{"compound": "Ba2Rh(001) surface", "space_group": "Pnma", "method": "ML-r²SCAN", "adsorption energy E_ads of O at the r2SCAN level [eV]": -1.87}
{"compound": "PdBe", "space_group": "Pm-3m", "system": "(110) surface", "method": "ML-RPBE", "DFT (RPBE) adsorption energy for C* [eV]": 2.92}
{"compound": "PbPd2Sm(11-20) surface", "space_group": "P6_3/mmc", "method": "ML-RPBE", "DFT (RPBE) adsorption energy for C* [eV]": 3.19}
{"compound": "O4Rh3Zn(112) surface", "space_group": "I4/mmm", "method": "an ML model of the study of adsorption in HSE06 (starting from r2SCAN's structures)", "hybrid-DFT (HSE06) adsorption energy for *H [eV]": -1.07}